Estimated by a model fitted to DFT

Within ML-estimated HSE06, a single Hf vacancy and the Sn-on-Si substitution on neighbouring sites in hafnon (HfSiO4) is found to have a pair binding energy for a Fermi level at mid-gap of 0.55 eV.
Within ML-HSE06, Pd substituting for Si directly beside substitutional As on the Si site in diamond cubic Si (Fd-3m) is found to have a charge-neutral pair binding energy of 1.06 eV.
Within ML-estimated HSE06, a nearest-neighbor pair of Zr substituting for Al and In replacing an Al atom in α-Al2O3 is found to have a binding energy (attraction positive) for In_Al(-1) + Zr_Al(-1) → In_Al–Zr_Al(-2) of 1.2 eV.
The Al_Hf-Sc_Zr pair in HfZrO4 (Pc) (an ordered alloy) was studied in ML-estimated HSE06, where its binding energy (positive if they attract) (Al_Hf(+1) + Sc_Zr(0) → Al_Hf–Sc_Zr(+1)) equals 1.15 eV.
Within surrogate HSE06, one Zn atom in place of a host Ga atom next to Mn at a site normally held by Ga in wurtzite GaN (P63mc) is found to have a binding energy (positive if they attract) (Mn_Ga(-1) + Zn_Ga(-1) → Mn_Ga–Zn_Ga(-2)) of -0.48 eV.
Within estimated HSE06, a complex of As in place of one Mg atom and interstitial F in rock-salt MgO is found to have a fixed-charge binding energy for As_Mg(+1) + F_i(-1) → As_Mg–F_i(0) of 1.01 eV.
Within estimated HSE06, an extra Ni atom between lattice sites as a nearest neighbour of an extra Cr atom between lattice sites in In0.5Ga0.5As, with In and Ga in alternate (001) planes (the real alloy is mostly random) is found to have a complex binding energy for total charge +1 of 0.28 eV.
Within surrogate HSE06, the Sn_Al-V_N complex in wurtzite AlN is found to have a Fermi-level-dependent binding energy at the conduction band's bottom of 2.97 eV.
Interstitial Co with a single C atom replacing O as its nearest neighbour in bixbyite In2O3 was studied in estimated HSE06, where its association energy for C_O(+6) + Co_i(+2) → C_O–Co_i(+8) equals -3.36 eV.
Re occupying one Si site as a nearest neighbour of a single Hf atom replacing Si in low quartz (SiO2) was studied in surrogate HSE06, where its binding energy for E_F pinned at the valence band's top equals 0.09 eV.
Within estimated HSE06, the O interstitial as a nearest neighbour of the N-on-As substitution in ZB GaAs is found to have a binding energy for all-neutral constituents of 0.57 eV.
Within surrogate HSE06, N on C's site next to interstitial Be in 4H-SiC (P63mc) is found to have a defect-pair binding energy for N_C(+1) + Be_i(0) → N_C–Be_i(+1) of 0.39 eV.